README: all listed values are machine-learned estimates of what the stated method would give and should not be cited as calculations or measurements. Some random noise has been added.

Checked the ML-HSE06 hybrid DFT association energy for neutral defects (> 0 is attractive) for the (Crᵢ–Zrᵢ) defect complex in InGaZnO₄ (P2/m, alloy in an ordered configuration) and got -0.01 eV.
Turning to an Al–Sb defect pair (Al_Mo–Sb_Mo) in 2H-MoS2 (P63/mmc, hexagonal), the ML-HSE06 hybrid DFT binding energy of the complex (neutral defects, energy cost of separating the pair) amounts to 0.2 eV.
ML-HSE06 hybrid DFT predicts the complex binding energy (neutral defects, > 0 is attractive) for the Sr–F complex (Sr_Ga–F_i) in 3C-GaP to be 1.28 eV.
Method: ML-HSE06 hybrid DFT; property: pairing energy for neutral pair from neutral constituents (positive if bound); structure: the complex formed by Br replacing O and a native O interstitial in o-HfO2 (#29); value: about 2.3 eV.
If ML-HSE06 hybrid DFT is used for Mg on La's site next to interstitial C in hexagonal La2O3 (P-3m1), the resulting binding energy (> 0 is attractive) for neutral defects is about 2.2 eV.
ML-HSE06 hybrid DFT | Au$_{i}$-C$_{O}$ in hexagonal La$_2$O$_3$ (P$\bar{3}$m1, #164) | E$_b$ (positive = bound) for neutral defects | about 1.9 eV
At the ML-HSE06 hybrid DFT level, the binding energy for neutral defects (positive if bound) for Be on Al's site next to interstitial Zr in theta-Al2O3 (C2/m) is about 6.8 eV.
As for Br on As's site next to Cr on B's site in cubic BAs, the binding energy E_b (neutral defects, positive means attraction) with ML-HSE06 hybrid DFT comes out at about 1.2 eV.
The value we adopt for the ML-HSE06 hybrid DFT complex binding energy for neutral defects (positive means attraction) of a defect pair of arsenic replacing nitrogen and bromine replacing nitrogen in GaN (gallium nitride) is 0.7 eV.
For an added Na atom on top of the layer paired with the Bi_Se substitutional defect at nearest-neighbour distance in ML tungsten diselenide (remark: all defects neutral), the ML-HSE06 hybrid DFT defect-pair binding energy is about 1.6 eV.
In this work, the pair binding energy (positive means attraction) for neutral pair from neutral constituents for substitutional rhenium on the aluminum site next to a manganese interstitial in alpha-aluminum(III) oxide (No. 167) at the ML-HSE06 hybrid DFT level is about 2.3 eV.
According to ML-HSE06 hybrid DFT, the binding energy of the complex (neutral defects, > 0 is attractive) for the Naᵢ-In_C associate in carbon (#227) equals 4.23 eV.
Question: For the 1NN complex of B on the Mo sublattice with Na occupying one Mo site in ML molybdenum disulfide, what is the pair binding strength (energy by which the neutral pair lies below its separate neutral constituents) in ML-HSE06 hybrid DFT? Answer: 1.6 eV.
